A fitted model's guesses for known or invented materials (not simulated directly)

According to ML-r2SCAN, BaIrGa2 in Cmcm has a K/μ of 2.40.
According to ML-r2SCAN, Sr2LaSi2Ni6B4 in Pc has an imaginary part of the dielectric constant due to interband transitions at 0.5 eV of 54.
At the ML-r2SCAN level, the chromium niobium fluoride Cr3NbF9 in Cc, No. 9 shows a separation of the two highest valence bands in the VBM spin channel of 0.053 eV.
According to ML-r2SCAN, Zr2CuN in C2/m (remark: probably metallic, and in good metals electrons carry most of the heat) has a minimum lattice thermal conductivity of 1.09 W m⁻¹ K⁻¹.
According to ML-r2SCAN+rVV10 shifted to the HSE06 gap, the strontium indium arsenide SrIn2As2 in I-4, No. 82 has a birefringence (λ = 589 nm) of 0.34.
According to ML-r2SCAN, the point defect Vac(Se)^{0} in cadmium zinc selenide CdZnSe2 in I-42d, No. 122 has a change in net spin moment caused by a single vacancy of 0.000 μB.
At the ML-r2SCAN+rVV10 with HSE06 band edges level, the point defect Fe(Cu) in barium yttrium copper telluride BaYCuTe3 in Cmcm, No. 63 (in the growth that favours it most) (remark: further charges may be stable) shows a formation energy at the VBM for charge state 0 of 0.63 eV.
At the ML-r2SCAN+rVV10 shifted to the HSE06 gap level, the calcium tin selenide Ca3SnSe4 in Pmmm, No. 47 shows a predicted blueshift of the absorption onset from the bandgap of 0.049 eV.
At the ML-r2SCAN level, Na1 S7 Se2 V1 in C2, No. 5 (at 300 K) shows an anharmonic phonon linewidth as a percentage of phonon frequency (weighted by heat capacity) of 6.41.
According to ML-r2SCAN+U, Ba2 La1 Mn2 O8 Ta1 in P2/m, No. 10 has a predicted ∂Eg/∂(ln V) of 5.66 eV.
According to ML-r2SCAN+rVV10, Ba2 Bi2 Mn1 Rb2 S11 Zr2 in P-1, No. 2 has a separation between the lowest conduction band and the next one of the same spin of 0.08 eV.
At the ML-r2SCAN level, NbCdZn2 in P4/mmm shows a K/μ of 1.86.